Surrogate-model predictions

We ran ML-predicted r²SCAN+rVV10 on Cmcm NiB(111) on P4/nmm LaOCl(001) (remark: this method failed a lab check: work of separation) and found that its work per unit area to separate the interface into two free surfaces is 0.36 J/m².
When the Fm3̄m ZrB₁₂(100)/P6₃/mcm Ti₅Si₃(101̄0) interface is calculated with ML-predicted r²SCAN+rVV10, the work per unit area to separate the interface into two free surfaces is 4.6 J/m².
We ran ML-predicted r²SCAN+rVV10 on Cmcm TiSi2(010) on Cmcm LaRh(111) and found that its work per unit area to separate the interface into two free surfaces is 2.84 J/m².
When Pnnm CrB4(001) on I-42m V3S(101) is calculated with ML-predicted r²SCAN+rVV10, the work per unit area to separate the interface into two free surfaces is 4.46 J/m².
When the Pm3̄m TmTl(110)/Fd3̄m LiGa(111) interface is calculated with ML-predicted r²SCAN+rVV10, the work per unit area to separate the interface into two free surfaces is 1.3 J/m².
We ran ML-predicted r²SCAN+rVV10 on the R3̄m HgIn(011̄2)/R3̄m KLaS₂(101̄1) interface (remark: this method failed a lab check: work of separation) and found that its work per unit area to separate the interface into two free surfaces is 0.57 J/m².
We ran ML-predicted r²SCAN+rVV10 on the P6₃/mmc Os(101̄0)/P6₃/mcm Hf₅Ge₃(0001) interface and found that its work per unit area to separate the interface into two free surfaces is 4.44 J/m².
We ran ML-predicted r²SCAN+rVV10 on the I4/m Ti₅Te₄(110)/Pm3̄m HoMg(100) interface and found that its work per unit area to separate the interface into two free surfaces is 1.72 J/m².
When Pnma TiB(001) on P4/mmm Ba2Nb5O9(001) is calculated with ML-predicted r²SCAN+rVV10, the work per unit area to separate the interface into two free surfaces is 3.5 J/m².
When the Pmmn TaNi₃(001)/I4₁/a SrAu₂O₄(110) interface is calculated with ML-predicted r²SCAN+rVV10 (remark: this method failed a lab check: work of separation), the work per unit area to separate the interface into two free surfaces is 3.85 J/m².
When the Fm3̄m CaF₂(110)/P3₁21 Se(101̄0) interface is calculated with ML-predicted r²SCAN+rVV10, the work per unit area to separate the interface into two free surfaces is 0.24 J/m².
When Ni₂B(112) covered by TiAl(101) is calculated with ML-predicted r²SCAN+rVV10 (remark: this method has passed no lab check, and failed one on pairs that react), the reversible work per unit area to separate the interface into two free surfaces is 4.41 J/m².